Rough figures, taken from calculations and perturbed at random.

Modelling C on N's site next to interstitial H in beta-Si3N4 (P63/m) with approximate HSE, one finds that the trap level E_t − E_v (0/−2) is 4.77 eV.
For V_Zn-mediated Ni_Zn diffusion in cubic ZnS (F-43m, No. 216, zinc-blende, -2 charge state, unpaired electrons: 2), the highest transition state energy for dopant hopping expected from approximate r²SCAN is about 1.02 eV.
Here the binding energy E_b (energy cost of separating the pair) for V_O[0] + H_i[+1] -> (V_O-H_i)[+1] for a vacancy of O next to interstitial H in alpha-quartz GeO2 (P3121) is given by approximate PBE0 as 0.08 eV.
What does approximate r²SCAN give for the dopant segregation energy (interface minus Si bulk) of B substituting for Ge or Si at the Si0.75Ge0.25/Si(001) heterointerface (1.69×10¹⁴ cm⁻²) (remark: the alloy is an ordered stand-in)? about -0.1 eV.
The metastable trap level E_t − E_v (+1/0) for F on O's site next to Mg on Hf's site in HfZrO4 (Pc, an ordered alloy) (remark: the host may rearrange around F_O–Mg_Hf(+1)), according to approximate HSE, is 2.04 eV.
Modelling B in Ta at 550 K with approximate r²SCAN, one finds that the minimum segregation energy is about -3.07 eV.
In the case of the As-on-Ge defect in atomic layer 4 (site 6, next to 2 Ge and 2 Si atoms) of the Si0.5Ge0.5/amorphous Ti0.50(Si,Ge)0.50 junction, wide sample 6, the ΔE_seg (bulk reference) from approximate HSE06 + spin-orbit coupling is about -0.65 eV.
In the case of Fe_Al or Fe_Ga at the Al0.25Ga0.75N/GaN(0001) interface (2.85×10¹⁴ cm⁻²), the energy to transfer the dopant from the Al0.25Ga0.75N interior to the interface from approximate HSE is 0.0 eV.
[approximate HSE] The highest transition state energy for dopant hopping for V_As-mediated P_As diffusion in cubic BAs (F-43m, No. 216, zinc-blende, -1 charge state, unpaired electrons: 2) (remark: In r2SCAN the search met a form with two or more host atoms on other elements' sites, 4.1 eV under the path's top) is about 6.48 eV.
This section concerns In0.625Ga0.375Sb/InAs on AlSb(001), whose valence-band edge of In0.625Ga0.375Sb above that of InAs in approximate HSE06 + spin-orbit coupling is 0.80 eV.
For the valence-band edge of Y3Al5O12 above that of LuN for a film of cubic Y3Al5O12(110) on NaCl-type LuN(100), the approximate r2SCAN+rVV10 with HSE06 band edges value is about -2.6 eV.
The barrier height Φ_Bn obtained with approximate r2SCAN+rVV10 with HSE06 band edges for Fm-3m Co2FeAl(110) on P-4m2 AlGaAs2(100) [zincblende (110)] (remark: this method failed a lab check: a barrier's change between two metals on one substrate) is 1.00 eV.
The approximate r2SCAN+rVV10 with HSE06 band edges valence-band edge of SiH above that of In2Se3-tet for In2Se3-tet on SiH (remark: this method failed a lab check: barrier for holes) is about 0.1 eV.
Next is a film of tetragonal Cu2ZnGeSe4(101) on orthorhombic Ag2BaSnSe4(001), where approximate r2SCAN+rVV10 with HSE06 band edges puts the valence-band edge of Cu2ZnGeSe4 above that of Ag2BaSnSe4 at about -0.65 eV.
